Neural-network predictions for real and hypothetical materials (not first-principles results):

ML-r2SCAN run on Bi2GeS4 (C2/m) finished: shear modulus = 17.0 GPa